Machine-learning estimates, not calculations

ML-estimated r2SCAN+rVV10 predicts that orthorhombic ScSi(010) with a cubic TiW(110) [bcc (110)] overlayer has a work per unit area to separate the interface into two free surfaces of 2.86 J/m^2.
ML-estimated r2SCAN+rVV10 gives monoclinic TiS₃(001) with a tetragonal Ga₂AsP(100) [zincblende (110)] overlayer a work per unit area to separate the interface into two free surfaces of 0.25 J/m^2.
ML-estimated r2SCAN+rVV10 predicts that monoclinic In₂Si₂O₇(010) with a cubic Ni₃Si(111) overlayer (remark: this method failed a lab check: work of separation) has a work per unit area to separate the interface into two free surfaces of 2 J/m^2.
ML-estimated r2SCAN+rVV10 gives TiO₂(100) [P4₂/mnm] with a rhombohedral InSe(0001) overlayer a work per unit area to separate the interface into two free surfaces of 0.2 J/m^2.
ML-estimated r2SCAN+rVV10 gives rhombohedral KPrO₂(0001) with a cubic ZrO₂(111) overlayer a work per unit area to separate the interface into two free surfaces of 0.49 J/m^2.
ML-estimated r2SCAN+rVV10 gives TiO₂(112) [I4₁/amd] with an orthorhombic Bi₂GeO₅(110) overlayer a work per unit area to separate the interface into two free surfaces of 0.36 J/m^2.
ML-estimated r2SCAN+rVV10 gives rhombohedral CuRhO₂(101̄1) with a hexagonal NbN(101̄2) overlayer (remark: this method failed a lab check: work of separation) a work per unit area to separate the interface into two free surfaces of 4.69 J/m^2.
ML-estimated r2SCAN+rVV10 predicts that I41/amd WB(112) on I41/amd Mo2N(001) has a work per unit area to separate the interface into two free surfaces of 4.24 J/m^2.
ML-estimated r2SCAN+rVV10 gives orthorhombic ScSi(010) with a cubic PrPt₂(110) overlayer a work per unit area to separate the interface into two free surfaces of 3.16 J/m^2.
ML-estimated r2SCAN+rVV10 predicts that orthorhombic LaInO₃(100) with an orthorhombic SrRuO₃(100) overlayer (remark: this method failed a lab check: work of separation) has a work per unit area to separate the interface into two free surfaces of 3.02 J/m^2.
ML-estimated r2SCAN+rVV10 gives R-3m PtCoO2(0001) on Cmc21 Rb2S3(110) (remark: this method failed a lab check: work of separation) a work per unit area to separate the interface into two free surfaces of 1.9 J/m^2.
ML-estimated r2SCAN+rVV10 predicts that cubic ZrRu(110) with a hexagonal Ti₂GaC(0001) overlayer has a work per unit area to separate the interface into two free surfaces of 4.54 J/m^2.
ML-estimated r2SCAN+rVV10 predicts that orthorhombic Fe₃Al₂Si₄(010) with a monoclinic Hf₂Te(100) overlayer has a work per unit area to separate the interface into two free surfaces of 2.55 J/m^2.
ML-estimated r2SCAN+rVV10 predicts that monoclinic BiVO₄(010) with a hexagonal Hf(101̄0) overlayer (remark: this method failed a lab check: work of separation) has a work per unit area to separate the interface into two free surfaces of 3.22 J/m^2.
ML-estimated r2SCAN+rVV10 predicts that Cmcm Nb2B3(010) on R-3m Pt3Te4(0001) has a work per unit area to separate the interface into two free surfaces of 2.28 J/m^2.
ML-estimated r2SCAN+rVV10 gives trigonal MgBr₂(0001) with a cubic Na₂S(111) overlayer a work per unit area to separate the interface into two free surfaces of 0.19 J/m^2.